Output of a DFT surrogate for materials that may not exist (not first-principles results):

Calculations on CaCu2In2 (Pmmn) with ML-DFT (r2SCAN) yield an unscreened plasma frequency of 5.5 eV. With ML-r2SCAN+U, we obtain for O4Ti3 (I41/amd) (remark: without LO-TO splitting) a top zone-centre optical mode of 616 cm^-1. Calculations on SrCu3O3 (Cmmm) with ML-DFT (r2SCAN) yield a bulk modulus of 104 GPa. Calculations on a F-on-Se substitution (F_Se) in BiLa2P3S3Se9 (C2/c) (in the growth that favours it most) with ML-r2SCAN+rVV10 with HSE06 band edges (remark: further charges may be stable) yield a formation energy for E_F in the middle of the band gap of 1.1 eV. Calculations on Bi7ITe10 (P3m1) with ML-DFT (r2SCAN) yield an estimated bandgap energy of 0.9 eV. With ML-r2SCAN with HSE06's shift, we obtain for non-crystalline 77.3GeO2·10.5In2O3·8.8SiO2·3.3ZnO (remark: a learned potential made the glass; this method failed a lab check) an estimated band gap energy by the Tauc method of 3.8 eV. Calculations on AsBe5P7Zn7 (Cc) (temperature: 300) with ML-DFT (r2SCAN) yield a r2SCAN-BTE orientationally averaged lattice thermal conductivity at 300 K in the isotopically pure limit of 4 W/(m·K). Calculations on FrGe3P3 (Pmc21) with ML-DFT (r2SCAN) yield a static ε_r of 10.